Machine-learning estimates, not calculations

According to ML-DFT-HSE06, the H_i–Be_i center in α-alumina has a binding energy (positive if they attract) (Be_i(0) + H_i(-1) → Be_i–H_i(-1)) of 0.58 eV.

According to ML-DFT-HSE06, the Nb_Hf–Nb_Hf center in monoclinic hafnium oxide (remark: shallow levels aren't counted) has a transition level above valence band (-1/-2) of 4.8 eV.

According to estimated DFT-HSE06, Mg on Hf's site next to a vacancy of Zr in HfZrO4 (space group Pc) (an ordered alloy) has a binding energy (positive if they attract) (Fermi level at the conduction band's bottom) of -0.91 eV.

According to ML-DFT-HSE06, N on O's site next to interstitial Be in alpha-quartz SiO2 (space group P3221) has a binding energy (positive if they attract) (N_O(0) + Be_i(+2) → N_O–Be_i(+2)) of 0.63 eV.

At the estimated DFT-HSE06 level, C on P's site next to interstitial F in zinc-blende GaP (space group F-43m) (remark: shallow levels aren't counted) shows a transition level above valence band (0/-2) of 1.11 eV.

At the estimated DFT-r2SCAN level, Mo migration by the interstitial mechanism in InP (space group F-43m) (zinc-blende, charge +1) shows a migration barrier of 1.03 eV.

At the estimated DFT-HSE06 level, the As_Zn–Al_Zn center in cubic zinc telluride shows a binding energy (positive if they attract) (Al_Zn(+1) + As_Zn(+1) → Al_Zn–As_Zn(+2)) of -0.1 eV.

According to surrogate DFT-HSE06, the F_N–C_Ga center in wurtzite gallium nitride (space group P6_3mc) has a binding energy (positive if they attract) (C_Ga(+1) + F_N(0) → C_Ga–F_N(+1)) of 2.09 eV.

At the surrogate DFT-HSE06 level, Ga on B's site next to a vacancy of B in h-BN (space group P63/mmc) shows a binding energy (positive if they attract) (between neutral defects) of 2.2 eV.

According to ML-predicted DFT-r2SCAN, Na migration by the vacancy mechanism in Nb (space group Im-3m) (bcc, on Nb's site, paired with a vacancy of Nb) has a migration barrier of 1.07 eV.

According to surrogate DFT-r2SCAN, Ge hopping between interstitial positions in bixbyite scandium oxide (space group Ia-3) (q = +4) has a migration barrier of 1.94 eV.

At the ML-estimated DFT-r2SCAN level, Cr hopping between interstitial positions in zincblende zinc selenide (space group F-43m) (q = +3) shows a migration barrier of 1.1 eV.